Estimated by a model fitted to DFT

| formula | method | remark | work of separation [J m⁻²] |
|---|---|---|---|
| P-6m2 TaN(11-20) on P4/mmm TaRu(110) | estimated r²SCAN+rVV10 | - | 4.4 |
| P2/c magnesium tungstate (010) on a Pm-3m cesium lead fluoride (110) substrate | estimated r²SCAN+rVV10 | - | 0.7 |
| P4/mmm TaRu(111) on P4/mmm NbRu(111) | estimated r²SCAN+rVV10 | - | 6.2 |
| I4/mcm copper dialuminide (110) on a P-3m1 magnesium chloride (0001) substrate | estimated r²SCAN+rVV10 | this method failed a lab check: work of separation | 0.3 |
| Fm-3m SrO(100) on Pnma SrCaGe(001) | estimated r²SCAN+rVV10 | - | 0.6 |
| Cmcm calcium sulfate (100) on a Cmcm barium zinc oxysulfide (110) substrate | estimated r²SCAN+rVV10 | - | 0.6 |
| Fd-3m Si(111) on I-42d SiO2(110) | estimated r²SCAN+rVV10 | - | 2 |
| Fm-3m lanthanum(100) on a Pnma Pd3B(001) substrate | estimated r²SCAN+rVV10 | - | 3.2 |
| Fm-3m Al(100) on Pm-3m BaMoO3(110) | estimated r²SCAN+rVV10 | - | 1.5 |
| P-3m1 titanium diselenide (0001) on a P6/mmm LaZn5(0001) substrate | estimated r²SCAN+rVV10 | - | 1.2 |
| orthorhombic perovskite-structured lanthanum indate (100)/strontium(001) interface | estimated r²SCAN+rVV10 | this method failed a lab check: a work of adhesion's change between two substrates | 1.8 |
| Pm-3m BaMoO3(111) on a R-3m boron(10-11) substrate | estimated r²SCAN+rVV10 | this method failed a lab check: work of separation | 3.3 |
| Pmmn TaNi3(100) on a Pm-3m FeNi3(111) substrate | estimated r²SCAN+rVV10 | - | 5.3 |
| Pnma GeSe(100) on R-3m CdCN2(11-20) | estimated r²SCAN+rVV10 | - | 0.5 |
| Fm-3m germanium telluride (100) on a F-43m ZrCoBi(110) substrate | estimated r²SCAN+rVV10 | - | 1.6 |
| P2_1/c BaO2H2(001) on a Pnma YCuS2(001) substrate | estimated r²SCAN+rVV10 | - | 0.6 |